Properties predicted by machine learning for materials that may not exist (not calculations)

Task: estimate the ML-r2SCAN+rVV10 result for strontium molybdate (001) on rubidium telluride (111) (remark: this method failed a lab check).
Answer: work of separation 0.3 J/m²

Q: What does ML-r2SCAN+rVV10 give for aluminum (100) on barium nickelate (10-10) (remark: this method failed a lab check)?
A: The work of separation is 2.6 J/m².

Task: estimate the ML-r2SCAN+rVV10 result for Im-3m Li(100) on Pm-3m KTaO3(110) (remark: this method failed a lab check).
Answer: work of separation 1.5 J/m²

Task: estimate the ML-r2SCAN+rVV10 result for silver subfluoride (01-11) on hexagonal boron nitride (0001) (remark: this method failed a lab check).
Answer: work of separation 0.5 J/m²

Q: What does ML-r2SCAN+rVV10 give for Fm-3m HfC(100) on Ibam Ba2ZnSb2(010) (remark: this method failed a lab check)?
A: The work of separation is 0.8 J/m².

Task: estimate the ML-r2SCAN+rVV10 result for IrGe4 (10-11) on silicon (111) (remark: this method failed a lab check).
Answer: work of separation 2.4 J/m²

Q: What does ML-r2SCAN+rVV10 give for LaPd3 (110) on C-type praseodymium(III) oxide (110) (remark: this method failed a lab check)?
A: The work of separation is 1.9 J/m².

Q: What does ML-r2SCAN+rVV10 give for PtSb (10-11) on SrN2O6 (100), coincidence cell 2 (remark: this method failed a lab check)?
A: The work of separation is 0.3 J/m².

Task: estimate the ML-r2SCAN+rVV10 result for SrTl (110) on copper indium diselenide (101) (remark: this method failed a lab check).
Answer: work of separation 1.4 J/m²

Q: What does ML-r2SCAN+rVV10 give for zinc selenide (100) on VRh3 (100) (remark: this method failed a lab check)?
A: The work of separation is 3.0 J/m².

Task: estimate the ML-r2SCAN+rVV10 result for lanthanum gallate (100) on Nb2Se3 (10-1), coincidence cell 2 (remark: this method failed a lab check).
Answer: work of separation 0.7 J/m²

Task: estimate the ML-r2SCAN+rVV10 result for trigonal germanium dioxide (10-11) on AlGaAs2 (100) [zincblende (110)] (remark: this method failed a lab check).
Answer: work of separation 1.5 J/m²

Task: estimate the ML-r2SCAN+rVV10 result for Pm-3m KHgF3(110) on I4/mmm Sr2HgN2(001), fit 2 (remark: this method failed a lab check).
Answer: work of separation 1.4 J/m²

Task: estimate the ML-r2SCAN+rVV10 result for potassium fluoride (100) on Ba2PBr (10-14) (R-3m) (remark: this method failed a lab check).
Answer: work of separation 0.4 J/m²

Q: What does ML-r2SCAN+rVV10 give for molybdenum diphosphide (010) on nickel carbide (01-12) (remark: this method failed a lab check)?
A: The work of separation is 3.2 J/m².

Task: estimate the ML-r2SCAN+rVV10 result for P21/c SrBiO3(010) on Fm-3m AgBr(100) (remark: this method failed a lab check).
Answer: work of separation 0.8 J/m²

Q: What does ML-r2SCAN+rVV10 give for aluminum (100) on lead metaantimonate (10-12) (remark: this method failed a lab check)?
A: The work of separation is 2.3 J/m².

Task: estimate the ML-r2SCAN+rVV10 result for Pa-3 RuS2(100) on F-43m ScNiSb(110) (remark: this method failed a lab check).
Answer: work of separation 2.0 J/m²

Task: estimate the ML-r2SCAN+rVV10 result for lanthanum monotelluride (100) on Rb2HgO2 (110) (remark: this method failed a lab check).
Answer: work of separation 1.2 J/m²

Q: What does ML-r2SCAN+rVV10 give for Fm-3m VN(100) on P2/c InTaO4(010) (remark: this method failed a lab check)?
A: The work of separation is 1.5 J/m².

Q: What does ML-r2SCAN+rVV10 give for perovskite calcium stannate (001) on Bi2GeTe4 (0001) (remark: this method failed a lab check)?
A: The work of separation is 0.4 J/m².

Task: estimate the ML-r2SCAN+rVV10 result for I4/mmm Pt2Si(100) on C2/c Ta2O5(100) (remark: this method failed a lab check).
Answer: work of separation 0.9 J/m²

Q: What does ML-r2SCAN+rVV10 give for silica (100) (I-42d) on yttrium dihydride (111), coincidence cell 4 (remark: this method failed a lab check)?
A: The work of separation is 2.4 J/m².

Task: estimate the ML-r2SCAN+rVV10 result for P63/mmc AgAlO2(10-10) on I-4 Cu2ZnGeTe4(001) (remark: this method failed a lab check).
Answer: work of separation 0.6 J/m²

Q: What does ML-r2SCAN+rVV10 give for P-3m1 SrMg2As2(0001) on Fm-3m KI(100) (remark: this method failed a lab check)?
A: The work of separation is 0.4 J/m².

Q: What does ML-r2SCAN+rVV10 give for P4/nmm LaSF(001) on Fd-3m Ge(110), fit 2 (remark: this method failed a lab check)?
A: The work of separation is 0.8 J/m².

Task: estimate the ML-r2SCAN+rVV10 result for Fm-3m KF(100) on P63/mmc K3As(0001) (remark: this method failed a lab check).
Answer: work of separation 0.3 J/m²

Task: estimate the ML-r2SCAN+rVV10 result for Cmc21 Cs2S3(010) on I4/mmm Ca4Bi2O(001) (remark: this method failed a lab check).
Answer: work of separation 0.5 J/m²

Q: What does ML-r2SCAN+rVV10 give for P213 RuSi(110) on Pnnm AlSe(100), fit 2 (remark: this method failed a lab check)?
A: The work of separation is 0.8 J/m².

Q: What does ML-r2SCAN+rVV10 give for PtSb (10-11) on scandium fluoride (100) (remark: this method failed a lab check)?
A: The work of separation is 0.4 J/m².

Task: estimate the ML-r2SCAN+rVV10 result for Cu2ZnGeTe4 (001) on potassium bromide (100) (remark: this method failed a lab check).
Answer: work of separation 0.3 J/m²

Task: estimate the ML-r2SCAN+rVV10 result for V6Si5 (110) on osmium (10-11), coincidence cell 4 (remark: this method failed a lab check).
Answer: work of separation 5.8 J/m²